compound, space group, case, method, "trap depth of the deepest defect level, relative to the nearest band edge [eV]"
cubic VInSr2O6, "Fm-3m, #225", substitutional Na impurity at the Sr site (Na_Sr), "ML-r2SCAN, against HSE06's band edges", 0.55
orthorhombic Mg2CdSe3, "Fdd2, #43", substitutional Na impurity at the Cd site (NaCd), "ML-r2SCAN, against HSE06's band edges", 0.73
tetragonal Zn2HgMgSe4, "I-42m, #121", H at an interstitial site (H_i), "ML-r2SCAN+rVV10, against HSE06's band edges", 0.369
triclinic PbCs2O2, "P-1, #2", substitutional N impurity at the O site (NO), "ML-r2SCAN+rVV10, against HSE06's band edges", 1.15
hexagonal Nb4SrO11, "P6322, #182", Al at an interstitial site (Al_i), "ML-r2SCAN, against HSE06's band edges", 0.57
monoclinic SnZrSr2O6, "P21/c, #14", F at an interstitial site (F_i), "ML-r2SCAN, against HSE06's band edges", 1.78
rhombohedral PbMgTlCsO4, "R3, #146", O vacancy defect (VO), "ML-r2SCAN, against HSE06's band edges", 1.35
SnC, R3m, In on Sn's site, "ML-r2SCAN, against HSE06's band edges", 0.201
sinoite (disilicon dinitride oxide), -, H at an interstitial site (H_i), "ML-r2SCAN, against HSE06's band edges", 2.85
Cd2Zn2PSe2I, Pc, Na on Zn's site, "ML-r2SCAN+rVV10, against HSE06's band edges", 0.56
orthorhombic AgTaP4O13, "P212121, #19", H at an interstitial site (H_i), "ML-r2SCAN, against HSE06's band edges", 1.21
trigonal arsenic, "P3121, #152", Cu at an interstitial site (Cu_i), "ML-r2SCAN+rVV10, against HSE06's band edges", 0.312
monoclinic BiCa3I3, "P21/m, #11", Ni at an interstitial site (Ni_i), "ML-r2SCAN+rVV10, against HSE06's band edges", 0.58
SiBi6Te8S3, I-42m, Ti on Si's site, "ML-r2SCAN+rVV10, against HSE06's band edges", 0.214
Ca5Sb2O2, Ima2, Hg on Sb's site, "ML-r2SCAN+rVV10, against HSE06's band edges", 0.67
Ga3AlN4, Cm, Zn on Al's site, "ML-r2SCAN, against HSE06's band edges", 0.70
trigonal Sn2Rb6O3Br4, "P-3m1, #164", substitutional Se impurity at the Br site (SeBr), "ML-r2SCAN+rVV10, against HSE06's band edges", 1.24
tetragonal In2ZnSiN4, "I-42m, #121", substitutional Cr impurity at the Si site (CrSi), "ML-r2SCAN, against HSE06's band edges", 0.70
Zn2TaN3, Cmc21, interstitial Cl, "ML-r2SCAN, against HSE06's band edges", 1.42
tetragonal magnesium orthostannate, "P4322, #95", Mg vacancy defect (VMg), "ML-r2SCAN, against HSE06's band edges", 2.10
monoclinic Ta3Sc11O24, "P21, #4", substitutional C impurity at the O site (CO), "ML-r2SCAN, against HSE06's band edges", 2.18
Ga7InN8, Cm, Co on Ga's site, "ML-r2SCAN, against HSE06's band edges", 1.06
monoclinic W7K8Cs8O29, "Pm, #6", substitutional Nb impurity at the W site (NbW), "ML-r2SCAN, against HSE06's band edges", 1.74
hexagonal TiCa3O5, "P63/mmc, #194", substitutional Pt impurity at the Ti site (PtTi), "ML-r2SCAN, against HSE06's band edges", 1.15
orthorhombic calcium fluoride, "Pnma, #62", Cu at an interstitial site (Cu_i), "ML-r2SCAN, against HSE06's band edges", 3.34
BaO2, I4/mmm, K on Ba's site, "ML-r2SCAN, against HSE06's band edges", 1.21
hexagonal YRbSe2, "P63/mmc, #194", N at an interstitial site (N_i), "ML-r2SCAN+rVV10, against HSE06's band edges", 1.14
Zn8Se7S, F-43m, Sb on Se's site, "ML-r2SCAN, against HSE06's band edges", 1.10
tetragonal titanium dioxide, "P42/mnm, #136", substitutional In impurity at the Ti site (InTi), "ML-r2SCAN, against HSE06's band edges", 0.361
tetragonal SnCd2GeP4, "I-4, #82", substitutional Cu impurity at the Sn site (CuSn), "ML-r2SCAN, against HSE06's band edges", 0.62
monoclinic ZrThO4, "P2/c, #13", substitutional N impurity at the O site (NO), "ML-r2SCAN, against HSE06's band edges", 2.06
orthorhombic TiKCsO3, "Cmcm, #63", F at an interstitial site (F_i), "ML-r2SCAN, against HSE06's band edges", 1.83